Machine-learning estimates, not calculations

Task: estimate the estimated r²SCAN+rVV10 result for GdScO3(110) [Pnma] with an Al(110) [Fm-3m] overlayer (remark: this method failed a lab check: work of separation).
Answer: work of separation 1.5 J/m2

Q: What does estimated r²SCAN+rVV10 give for TmIn3(100) [Pm-3m] with a Nb(110) [Im-3m] overlayer?
A: The work of separation is 3 J/m2.

Q: What does estimated r²SCAN+rVV10 give for F-43m ZnTe(111)A on Fm-3m Mg2Ge(111)?
A: The work of separation is 0.9 J/m2.

Task: estimate the estimated r²SCAN+rVV10 result for NaTlO2(10-14) [R-3m] with a HfRu(100) [Pm-3m] overlayer (remark: this method failed a lab check: work of separation).
Answer: work of separation 4.8 J/m2

Task: estimate the estimated r²SCAN+rVV10 result for CeO2(111) [Fm-3m] with a Ti8C5(0001) [R-3m] overlayer (remark: this method failed a lab check: work of separation).
Answer: work of separation 3.9 J/m2

Q: What does estimated r²SCAN+rVV10 give for GaN(110) [F-43m] with an InGaO3(0001) [P63/mmc] overlayer?
A: The work of separation is 2 J/m2.

Task: estimate the estimated r²SCAN+rVV10 result for Fm-3m LaBi(100) on Pm-3m TiIr3(100).
Answer: work of separation 2.8 J/m2

Q: What does estimated r²SCAN+rVV10 give for Sb2Te3(0001) [R-3m] with a NiSi2(110) [Fm-3m] overlayer (remark: this method failed a lab check: work of separation)?
A: The work of separation is 0.5 J/m2.

Task: estimate the estimated r²SCAN+rVV10 result for FeP2(001) [Pnnm] with an Au(111) [Fm-3m] overlayer (remark: this method failed a lab check: work of separation).
Answer: work of separation 2.2 J/m2

Q: What does estimated r²SCAN+rVV10 give for AlSb(110) [F-43m] with a Zr5Te4(100) [I4/m] overlayer (remark: this method failed a lab check: work of separation)?
A: The work of separation is 0.4 J/m2.

Task: estimate the estimated r²SCAN+rVV10 result for I4/mmm Bi2O2Se(101) on R-3m NaYS2(10-11).
Answer: work of separation 0.6 J/m2

Task: estimate the estimated r²SCAN+rVV10 result for Fm-3m TiC(100) on Pm-3m TiIr3(100).
Answer: work of separation 4.2 J/m2

Q: What does estimated r²SCAN+rVV10 give for CaF2(110) [Fm-3m] with an YGe(111) [Cmcm] overlayer (remark: this method failed a lab check: work of separation)?
A: The work of separation is 0.8 J/m2.

Task: estimate the estimated r²SCAN+rVV10 result for CsAu(110) [Pm-3m] with a SrP(10-10) [P-62m] overlayer.
Answer: work of separation 0.7 J/m2

Q: What does estimated r²SCAN+rVV10 give for AgLaOS(001) [P4/nmm] with a Ni3Sn4(20-1) [C2/m] overlayer (remark: this method failed a lab check: work of separation)?
A: The work of separation is 1.6 J/m2.

Task: estimate the estimated r²SCAN+rVV10 result for Pnma NiSi(011) on Fm-3m LaBi(100).
Answer: work of separation 1.5 J/m2